Estimates for ideal, clean interfaces

We ran ML-r2SCAN+rVV10 on CoB(001) [Pnma]/Al4CO4(110) [Cmc21] (remark: this method failed a lab check: work of separation) and found that its interface separation energy is 1.48 J m⁻².
When GaPO4(0001) [P3121]/CaBr2(110) [Pnnm] is calculated with ML-r2SCAN+rVV10, the interface separation energy is 0.7 J m⁻².
When the KMgF3(110)–W(110) interface is calculated with ML-r2SCAN+rVV10 (remark: this method failed a lab check: a work of adhesion's change between two substrates), the work of interfacial separation per unit area is 0.73 J m⁻².
We ran ML-r2SCAN+rVV10 on Tc(0001) [P63/mmc]/Cu15Si4(110) [I-43d] and found that its interface separation energy is 3.83 J m⁻².
We ran ML-r2SCAN+rVV10 on the GaPO4(01−12)–Al(001) interface (remark: this method failed a lab check: a work of adhesion's change between two substrates) and found that its work of interfacial separation per unit area is 1.17 J m⁻².
We ran ML-r2SCAN+rVV10 on LaPb3(110) [Pm-3m]/LaPd3(100) [Pm-3m] and found that its interface separation energy is 2.48 J m⁻².
When P6422 TaSi2(0001) on R32 Ni3S2(01-12) is calculated with ML-r2SCAN+rVV10, the interface separation energy is 3.56 J m⁻².
When KCl(110) [Fm-3m]/CuAlS2(110) [I-42d] is calculated with ML-r2SCAN+rVV10, the interface separation energy is 0.53 J m⁻².
When TbZn(110) [Pm-3m]/Ba3MgNb2O9(11-20) [P-3m1] is calculated with ML-r2SCAN+rVV10 (remark: this method failed a lab check: work of separation), the interface separation energy is 1.6 J m⁻².
When KErS2(10-14) [R-3m]/SrHCl(001) [P4/nmm] is calculated with ML-r2SCAN+rVV10, the interface separation energy is 0.65 J m⁻².
We ran ML-r2SCAN+rVV10 on P4/nmm PrOI(001) on P21/c NdS2(010) and found that its interface separation energy is 0.28 J m⁻².
We ran ML-r2SCAN+rVV10 on YGe(111) [Cmcm]/Y3Ge5(001) [Fdd2] and found that its interface separation energy is 1.79 J m⁻².
When Na(110) [Im-3m]/NiSb(10-10) [P63/mmc] is calculated with ML-r2SCAN+rVV10, the interface separation energy is 1.25 J m⁻².
When the Sn-terminated SrSnO3(010)–Ag(111) interface is calculated with ML-r2SCAN+rVV10 (remark: this method failed a lab check: a work of adhesion's change between two substrates), the work of interfacial separation per unit area is 1.19 J m⁻².
When Ti2AlC(0001) [P63/mmc]/Cu3Al(021) [Pmmn] is calculated with ML-r2SCAN+rVV10, the interface separation energy is 4.06 J m⁻².
When FeAl3Si2(001) [Pbcn]/Ba2SnO4(001) [I4/mmm] is calculated with ML-r2SCAN+rVV10 (remark: this method failed a lab check: work of separation), the interface separation energy is 2.17 J m⁻².